Cu₃Ga₃Co (space group P-3m1, trigonal) | ML-DFT (r2SCAN) | electron-phonon resistivity at 300 K 11.2 μΩ-cm
Sr₄Pt₅P₅ (space group Cmcm, orthorhombic) | ML-DFT (PBEsol) | electron-phonon resistivity at 300 K 73 μΩ-cm
NdHg (space group Pm-3m) | ML-DFT (r2SCAN) | electron-phonon resistivity at 300 K 57 μΩ-cm
Nb6Si5 (space group Ibam) | ML-DFT (r2SCAN) | electron-phonon resistivity at 300 K 113 μΩ-cm
SrCdSi (space group C2/m) | ML-DFT (r2SCAN) | electron-phonon resistivity at 300 K 64 μΩ-cm
La5RuBi2 (space group P4mm) | ML-DFT (r2SCAN) | electron-phonon resistivity at 300 K 142 μΩ-cm
YRhFe (space group Pnma) | ML-DFT (r2SCAN) | electron-phonon resistivity at 300 K 47 μΩ-cm
Sc₅SnIr₂Rh₂ (space group P-1, triclinic) | ML-DFT (r2SCAN) | electron-phonon resistivity at 300 K 30.0 μΩ-cm
NiAgSi₂ (space group P-3m1, trigonal) | ML-PBEsol with spin–orbit coupling | electron-phonon resistivity at 300 K 10.0 μΩ-cm
PtSi (space group Pnma) | ML-PBEsol with spin–orbit coupling | electron-phonon resistivity at 300 K 23.4 μΩ-cm
Sr5Al5Sn (space group P-6m2) | ML-DFT (r2SCAN) | electron-phonon resistivity at 300 K 60 μΩ-cm
Ca₇Ge₆ (space group Pnma, orthorhombic) | ML-DFT (r2SCAN) | electron-phonon resistivity at 300 K 162 μΩ-cm